1. YZr2Hf3N6 in No. 187: ML-DFT-r2SCAN shear modulus 162 GPa
2. Al2InAs3 in No. 156: ML-DFT-r2SCAN bulk elastic modulus 69 GPa
3. Ag2TaV2S6 in P-1: ML-HSE06+D3 electronic contribution to the dielectric constant 10.5
4. KNaPtF6 in P312, at 300 K: ML-DFT-r2SCAN lattice thermal conductivity κ_pure of isotopically pure material 1.27 W/m·K